{"formula": "Zr₂Pt₂AlGa", "sg": "I4̄2d, #122", "case": "at 300 K", "xc": "ML-DFT-r2SCAN", "κL along c [W/(m K)]": 9.4}
{"formula": "Er2Cu(WO4)2(TeO3)2", "sg": "P-1", "xc": "ML-DFT-r2SCAN", "remark": "4f moments left out", "logarithmic volume derivative of the magnetic moment": 0.05}
{"formula": "LiGd₇Mn₁₅TaO₃₂", "sg": "P1, #1", "xc": "ML-r2SCAN+U", "maximum local moment m_max [Bohr magnetons]": 6.3}
{"formula": "BeB2", "sg": "R-3m", "xc": "ML-DFT-r2SCAN", "average elastic wave velocity vm [km s⁻¹]": 7.23}
{"formula": "SnTeS", "sg": "P6₃, #173", "xc": "ML-r2SCAN+rVV10", "highest longitudinal-optic mode frequency at the Brillouin zone centre [cm⁻¹]": 319}
{"formula": "Tl2ZrTe4", "sg": "I-42m", "xc": "ML-r2SCAN+rVV10", "ΘD from the first moment of the phonon DOS [K]": 171}
{"formula": "BaRaTa₄O₁₂", "sg": "P6₃mc, #186", "xc": "ML-DFT-r2SCAN", "frequency of the highest polar LO mode [cm⁻¹]": 854}
{"formula": "AgBiHfS4", "sg": "Imma", "xc": "ML-DFT-r2SCAN", "hole-polaron binding energy Eb [meV]": 37}
{"formula": "Pd₃InSb₂", "sg": "Cmcm, #63", "xc": "ML-r2SCAN+rVV10", "stiffness matrix element C66 [GPa]": 40.6}
{"formula": "C2/m AlNbO4(110) on F-43m GaP(110)", "xc": "ML-r2SCAN+rVV10 with HSE06 band edges", "conduction band offset ΔEc (positive if lower in GaP) [eV]": -0.08}
{"formula": "C₉H₆FZrO₃S", "sg": "P1̄, #2", "xc": "ML-r2SCAN+rVV10 shifted to the HSE06 gap", "η_max of an ideal 0.5 μm thick solar cell (direct transitions only) [%]": 1.2}
{"formula": "In₉Ga₂Sn", "sg": "P4/mmm, #123", "xc": "ML-DFT-r2SCAN", "net magnetic moment μ [Bohr magnetons per atom]": 0.001}
{"formula": "LaNiAuZn5", "sg": "Imm2", "xc": "ML-DFT-r2SCAN", "stiffness matrix element C12 [GPa]": 75}
{"formula": "Sr₂In₂Bi₅", "sg": "P3m1, #156", "xc": "ML-r2SCAN+rVV10", "stiffness matrix element C13 [GPa]": 23}
{"formula": "Ca₃Bi₉P₃Se₁₀S₂", "sg": "Pmn2₁, #31", "xc": "ML-r2SCAN and r2SCAN+rVV10", "ε_ionic": 48}
{"formula": "Sr₄InV₃O₁₂", "sg": "P1̄, #2", "xc": "ML-r2SCAN+U", "mean atomic volume [A^3/atom]": 13.0}